I-42d AgInSe2(110) on Pm-3m Ca3BiN(100), fit 2 | ML-r²SCAN+rVV10 with HSE06 band edges | valence offset (film less substrate): -1.47 eV
CdGe$_4$Cl$_3$O$_2$ in No. 160 | ML-DFT (r2SCAN) | mean linear thermal expansion at 300 K: 17.5 ppm/K
Al$_{0.8125}$Ga$_{0.1875}$As$_{0.4375}$Sb$_{0.5625}$/GaSb heterojunction, pseudomorphic on In$_{0.5}$Ga$_{0.5}$Sb(001) | ML-HSE06 + SOC (remark: this method failed a lab check) | electron barrier from the first layer into the second: -0.25 eV
Zn$_3$As$_2$S$_2$ in No. 21 | ML-DFT (r2SCAN) (remark: without LO-TO splitting) | highest zone-center phonon: 331 cm⁻¹
magnesium titanium tantalum nitride (MgTi$_6$TaN$_8$) in No. 225 | ML-DFT (r2SCAN) | bulk modulus: 290 GPa
YPdAl intermetallic in No. 189 | ML-DFT (r2SCAN) | bulk modulus: 102 GPa
ordered Hg$_{0.5}$Mg$_{0.5}$Se in No. 122, selenium on the mercury site | ML-hybrid DFT (HSE06) (remark: further charges may be stable) | transition level above valence band (+1/0): 0.55 eV
monolayer SnSe2 on Pd(110) | ML-r²SCAN+rVV10 with HSE06 band edges (remark: this method failed a lab check) | electron barrier: 0.18 eV
calcium silicon aluminum oxide glass (Si/(Ca+Si+Al) = 0.31, Al/(Ca+Si+Al) = 0.26) | ML-r²SCAN+rVV10 (remark: a learned potential made the glass) | density: 2.83 g/cm³
Se-As-Te-Ge glass (19 at.% As, 19 at.% Te and 7 at.% Ge, balance Se) | ML-r²SCAN+D3 (remark: a learned potential made the glass) | formation energy: -0.01 eV/atom
K$_2$MgSiP$_4$ in No. 31, oxygen substituting for phosphorus, in the growth regime where the defect forms most readily | ML-r²SCAN with HSE06 band edges (remark: further charges may be stable) | formation energy with Fermi level in mid gap: 2.23 eV
MnPt6Sn in P4/mmm | ML-DFT (r2SCAN) | bulk modulus: 223 GPa
ordered Mg$_{0.25}$Zn$_{0.75}$Te in No. 121 | ML-DFT (r2SCAN) | electronic permittivity by r2SCAN: 6.93
strontium zirconium trioxide (SrZrO$_3$) in No. 62, neutral strontium vacancy, Sr-rich conditions | ML-DFT (r2SCAN) | formation energy: 9.91 eV
Ni2Pt3O8 in C2/m, (100) surface | ML-DFT (r2SCAN) | ionization energy: 5.59 eV
La$_4$Sc$_2$Ti$_2$InGa in No. 85 | ML-DFT (r2SCAN) | plasma frequency: 1.84 eV
Nb3Os on Si(111) | ML-DFT (r2SCAN) | interface energy: 0.18 J/m²
SnO monolayer on an Au(100) electrode | ML-r²SCAN+rVV10 with HSE06 band edges (remark: this method failed a lab check) | electron barrier: 1.57 eV
Cu(001) on La2SiO5(100) (X1 oxyorthosilicate structure) | ML-r²SCAN+rVV10 with HSE06 band edges | electron barrier: 2.60 eV
lithium zirconium fluoride (Li$_4$ZrF$_8$) in No. 62, oxygen substituting for fluorine | ML-r²SCAN with HSE06 band edges (remark: further charges may be stable) | transition level above valence band (+1/0): 1.99 eV
scandium bismuth nitride (Sc$_3$BiN) in No. 221, (210) surface plane | ML-DFT (r2SCAN) | work function: 3.23 eV
monolayer InSe on NiSi2(110) | ML-r²SCAN+rVV10 | unrelaxed work of separation: 0.33 J/m²
magnesium boronitride (Mg$_3$BN$_3$) in No. 123, aluminum substituting for magnesium, in the growth regime where the defect forms most readily | ML-r²SCAN with HSE06 band edges (remark: further charges may be stable) | formation energy with Fermi level in mid gap: -0.02 eV
Rb$_2$Li$_7$GdP$_2$S$_{10}$ in No. 2 | ML-DFT (r2SCAN) | hole mass: 2.93 m_e